Machine-learning estimates, not calculations

[ML-r²SCAN+rVV10] P63/mmc Ru(10-10) on Pm-3m YAg(110): work of separation = 3.7 J/m²
[ML-r²SCAN+rVV10] TmAu(100) covered by BaAg2(011): work of separation = 1.7 J/m²